# Values estimated by a neural network for known or invented materials

At the ML-r²SCAN level, KBa₂BiI₂ (space group No. 164) shows a mean lattice thermal conductivity with one isotope of each element at 300 K by the Boltzmann equation in r2SCAN of 0.82 W/(m K).
At the ML-r²SCAN level, CaLa3Ga2 (space group Pmc21) shows a plasma frequency of 1.59 eV.